Learned estimates of DFT results for materials that may not exist (not calculations).

crystal & space group & system & theory & remark & result \\
\hline
C2/m HgCdO2(11-1) on F-43m VFeSb(110) & - & - & ML-r2SCAN+rVV10 with HSE06 band edges & - & valence-band offset (HgCdO$_{2}$ minus VFeSb) -1.2 eV \\
monoclinic Pd$_{8}$Al$_{2}$Se & C2/m & (201) surface & ML-r²SCAN & - & ΔE_OH* (r2SCAN) -0.2 eV \\
largely disordered IrNb on top of amorphous HfO$_{2}$ & - & - & ML-r²SCAN & a learned potential made the glass; this method failed a lab check & eWF 4.1 eV \\
Si$_{0.72}$B$_{0.21}$Ta$_{0.07}$O$_{1.175}$N$_{0.503}$ glass & - & - & ML-r2SCAN+rVV10 & a learned potential made the glass & ΔE$_{form}$ -2.2 eV/atom \\